- monolayer ZrSe2 supported on Cu(111): ML-r2SCAN+rVV10 ideal work of separation (unrelaxed) 1.04 J m⁻²
- monolayer WSi2N4 supported on Ru(0001): ML-r2SCAN+rVV10 ideal work of separation (unrelaxed) 0.50 J m⁻²
- monolayer GaTe on ZrSiSe: ML-r2SCAN+rVV10 ideal work of separation (unrelaxed) 0.28 J m⁻²
- monolayer GeS on HfTe2: ML-r2SCAN+rVV10 ideal work of separation (unrelaxed) 0.27 J m⁻²
- monolayer WSSe (S side down) supported on NbN(100): ML-r2SCAN+rVV10 ideal work of separation (unrelaxed) 1.13 J m⁻²
- monolayer PtSe2 on Ti(10-10): ML-r2SCAN+rVV10 ideal work of separation (unrelaxed) 5.46 J m⁻²
- monolayer PbI2 supported on RhTe2: ML-r2SCAN+rVV10 ideal work of separation (unrelaxed) 0.21 J m⁻²
- monolayer GeS supported on Nb(110): ML-r2SCAN+rVV10 ideal work of separation (unrelaxed) 4.92 J m⁻²
- monolayer SnSe2 supported on Rh(110): ML-r2SCAN+rVV10 ideal work of separation (unrelaxed) 4.80 J m⁻²
- monolayer HfSe2 supported on NiSi2(111): ML-r2SCAN+rVV10 ideal work of separation (unrelaxed) 0.58 J m⁻²
- monolayer WSSe (Se side down) supported on Al(110): ML-r2SCAN+rVV10 ideal work of separation (unrelaxed) 0.48 J m⁻²
- monolayer SnO supported on Co(10-10): ML-r2SCAN+rVV10 ideal work of separation (unrelaxed) 1.62 J m⁻²
- monolayer ZrNCl supported on PdBi2: ML-r2SCAN+rVV10 ideal work of separation (unrelaxed) 0.29 J m⁻²
- monolayer HfSe2 supported on Pt3Sn(111): ML-r2SCAN+rVV10 ideal work of separation (unrelaxed) 0.82 J m⁻²
- monolayer α-In2Se3 (tetrahedral In down) supported on Pd(110): ML-r2SCAN+rVV10 ideal work of separation (unrelaxed) 1.66 J m⁻²
- monolayer GaTe supported on VSe2: ML-r2SCAN+rVV10 ideal work of separation (unrelaxed) 0.26 J m⁻²
- monolayer PbI2 on HfN(100): ML-r2SCAN+rVV10 ideal work of separation (unrelaxed) 1.74 J m⁻²
- monolayer WS2 on Fe(110): ML-r2SCAN+rVV10 ideal work of separation (unrelaxed) 1.38 J m⁻²
- monolayer Bi2Se3 on NbN(100): ML-r2SCAN+rVV10 ideal work of separation (unrelaxed) 1.55 J m⁻²
- monolayer MoTe2 supported on CoSi2(110): ML-r2SCAN+rVV10 ideal work of separation (unrelaxed) 0.82 J m⁻²
- monolayer MoSe2 supported on Pt3Sn(111): ML-r2SCAN+rVV10 ideal work of separation (unrelaxed) 0.92 J m⁻²
- monolayer BiOCl supported on Mo(110): ML-r2SCAN+rVV10 ideal work of separation (unrelaxed) 0.89 J m⁻²
- monolayer WSi2N4 supported on Ag(111): ML-r2SCAN+rVV10 ideal work of separation (unrelaxed) 0.45 J m⁻²
- monolayer HfSe2 on MoSi2(110): ML-r2SCAN+rVV10 ideal work of separation (unrelaxed) 0.74 J m⁻²
- monolayer Bi2Se3 supported on Rh(110): ML-r2SCAN+rVV10 ideal work of separation (unrelaxed) 3.55 J m⁻²
- monolayer BiOCl supported on TiSe2: ML-r2SCAN+rVV10 ideal work of separation (unrelaxed) 0.22 J m⁻²
- monolayer h-BN on NiTe2: ML-r2SCAN+rVV10 ideal work of separation (unrelaxed) 0.25 J m⁻²
- monolayer MoS2 on Ti3C2Cl2: ML-r2SCAN+rVV10 ideal work of separation (unrelaxed) 0.29 J m⁻²
- monolayer Bi2Te3 supported on HfSiS: ML-r2SCAN+rVV10 ideal work of separation (unrelaxed) 0.30 J m⁻²
- monolayer BiOI on Zn(0001): ML-r2SCAN+rVV10 ideal work of separation (unrelaxed) 0.32 J m⁻²
- monolayer SnSe2 supported on TiSe2: ML-r2SCAN+rVV10 ideal work of separation (unrelaxed) 0.24 J m⁻²
- monolayer WSSe (S side down) supported on Ti2CCl2: ML-r2SCAN+rVV10 ideal work of separation (unrelaxed) 0.29 J m⁻²